# ML estimates for real and hypothetical materials

the β-gallia-structured Ga2O3 (010)–W (110) interface was studied in ML-r2SCAN+rVV10 with HSE06 band edges, where its n-type Schottky barrier equals 0.57 eV. the Ta2O5 (100)–CuAu (101) interface was studied in ML-r2SCAN+rVV10 with HSE06 band edges, where its n-type Schottky barrier equals 0.65 eV. Within ML-r2SCAN+rVV10 with HSE06 band edges, the CaCO3 (10−14)–Pt3Sn (111) interface is found to have an n-type Schottky barrier of 4.31 eV. the MgGa2O4 (001)–Bi (0001) interface was studied in ML-r2SCAN+rVV10 with HSE06 band edges, where its n-type Schottky barrier equals 1.64 eV. Within ML-r2SCAN+rVV10 with HSE06 band edges, Cu3Au(111) on TiO2(001) (anatase structure) is found to have an n-type Schottky barrier of 0.22 eV. the Sr-terminated SrHfO3 (101)–Al3Sc (111) interface was studied in ML-r2SCAN+rVV10 with HSE06 band edges, where its n-type Schottky barrier equals 1.65 eV. Within ML-r2SCAN+rVV10 with HSE06 band edges, the 4H-structured SiC (11−20)–TiAl (101) interface is found to have an n-type Schottky barrier of 1.31 eV. Within ML-r2SCAN+rVV10 with HSE06 band edges, the PbWO4 (101)–Cr (110) interface is found to have an n-type Schottky barrier of 1.27 eV. the MgGa2O4 (001)–CuZn (110) interface was studied in ML-r2SCAN+rVV10 with HSE06 band edges, where its n-type Schottky barrier equals 1.69 eV. Cu(111) on BaO-ended BaTiO3(001) (cubic perovskite structure) was studied in ML-r2SCAN+rVV10 with HSE06 band edges, where its n-type Schottky barrier equals 2.33 eV. Within ML-r2SCAN+rVV10 with HSE06 band edges, the polar orthorhombic hafnia-structured ZrO2 (100)–Bi (0001) interface is found to have an n-type Schottky barrier of 1.59 eV. Within ML-r2SCAN+rVV10 with HSE06 band edges, the BaO-terminated BaZrO3 (001)–AgMg (110) interface is found to have an n-type Schottky barrier of 1.34 eV. Ta(110) on Pb-ended PbTiO3(100) (tetragonal perovskite structure) was studied in ML-r2SCAN+rVV10 with HSE06 band edges, where its n-type Schottky barrier equals 0.49 eV. the CaMoO4 (112)–Au (001) interface was studied in ML-r2SCAN+rVV10 with HSE06 band edges, where its n-type Schottky barrier equals 1.25 eV. Tl(0001) on V2O5(001) (shcherbinaite structure) was studied in ML-r2SCAN+rVV10 with HSE06 band edges, where its n-type Schottky barrier equals 0.54 eV. Zn(0001) on KBr(110) (rock salt structure) was studied in ML-r2SCAN+rVV10 with HSE06 band edges, where its n-type Schottky barrier equals 2.50 eV. Within ML-r2SCAN+rVV10 with HSE06 band edges, the HfSiO4 (101)–Hf (0001) interface is found to have an n-type Schottky barrier of 2.57 eV. Within ML-r2SCAN+rVV10 with HSE06 band edges, K(110) on NaCl(001) (rock salt structure) is found to have an n-type Schottky barrier of 0.93 eV. Within ML-r2SCAN+rVV10 with HSE06 band edges, the baddeleyite-structured ZrO2 (−111)–Cu3Au (111) interface is found to have an n-type Schottky barrier of 1.62 eV. the SnO2 (100)–W (110) interface was studied in ML-r2SCAN+rVV10 with HSE06 band edges, where its n-type Schottky barrier equals -0.46 eV. Cu(001) on BeO(10−10) (wurtzite structure) was studied in ML-r2SCAN+rVV10 with HSE06 band edges, where its n-type Schottky barrier equals 5.17 eV. Within ML-r2SCAN+rVV10 with HSE06 band edges, the PbWO4 (101)–Pt (111) interface is found to have an n-type Schottky barrier of 2.75 eV. Within ML-r2SCAN+rVV10 with HSE06 band edges, the Li2SiO3 (100)–Pt (001) interface is found to have an n-type Schottky barrier of 3.98 eV. Within ML-r2SCAN+rVV10 with HSE06 band edges, the TeO2 (101)–W (110) interface is found to have an n-type Schottky barrier of 1.86 eV. the SrO (001)–Ta (110) interface was studied in ML-r2SCAN+rVV10 with HSE06 band edges, where its n-type Schottky barrier equals 0.60 eV. the YAlO3 (100)–Zr (0001) interface was studied in ML-r2SCAN+rVV10 with HSE06 band edges, where its n-type Schottky barrier equals 2.47 eV. Within ML-r2SCAN+rVV10 with HSE06 band edges, the LiNbO3 (11−20)–TiN (001) interface is found to have an n-type Schottky barrier of 0.77 eV. the LiAlO2 (100)–Pb (111) interface was studied in ML-r2SCAN+rVV10 with HSE06 band edges, where its n-type Schottky barrier equals 2.32 eV. the BaO (001)–Ni (001) interface was studied in ML-r2SCAN+rVV10 with HSE06 band edges, where its n-type Schottky barrier equals 1.14 eV. the Sr-terminated SrZrO3 (010)–Al3Sc (111) interface was studied in ML-r2SCAN+rVV10 with HSE06 band edges, where its n-type Schottky barrier equals 1.08 eV. Within ML-r2SCAN+rVV10 with HSE06 band edges, the LaGaO3 (120)–Ru (0001) interface is found to have an n-type Schottky barrier of 2.49 eV. the LiTaO3 (10−10)–Al (111) interface was studied in ML-r2SCAN+rVV10 with HSE06 band edges, where its n-type Schottky barrier equals 0.71 eV.